- In(101)/rutile-structured SnO2(110): ML-r2SCAN+rVV10 (remark: this method failed a lab check) work of separation 1.33 J/m²
- Be2Ge2As3P [R-3], Ge vacancy: ML-HSE06 (remark: further charges may be stable) transition level above valence band (+1/0) 0.10 eV
- P-3m1 SiTe2(0001) on P213 RuSi(110): ML-r2SCAN+rVV10 with HSE06 band edges (remark: this method failed a lab check) electron barrier 0.30 eV
- monolayer BiOCl on TiC(100): ML-r2SCAN+rVV10 with HSE06 band edges (remark: this method failed a lab check) electron barrier -0.08 eV
- orthorhombic Sr-Ca-Al-Pd compound SrCaAl12Pd8 [No. 71]: ML-r2SCAN bulk modulus 108 GPa
- monoclinic SbS(PS4) [No. 15]: ML-r2SCAN electron effective mass 0.98 electron masses
- crystalline PtZrN2 on an amorphous Al2O3 substrate, interfacial oxygen 4.5 nm⁻²: ML-r2SCAN (remark: a learned potential made the glass; this method failed a lab check) effective work function 4.93 eV
- orthorhombic rubidium aluminum tin oxide (RbAlSnO4) [No. 33], oxygen vacancy, growth conditions most conducive to defect formation: ML-r2SCAN with HSE06 band edges (remark: further charges may be stable) formation energy with Fermi level in mid gap 0.96 eV
- Yb4Nb7Mo5O24 [Amm2]: ML-r2SCAN formation energy -2.69 eV per atom
- monoclinic C5H6N2OAs [No. 14]: ML-r2SCAN+rVV10 estimated band gap 2.82 eV
- Ba in the Mo matrix (T = 800 K): ML-r2SCAN free energy of segregation to grain boundaries -2.51 eV
- K2GeF6 [P-3m1], (01-13) surface, from the bulk band edges: ML-HSE06 ionization energy 10.67 eV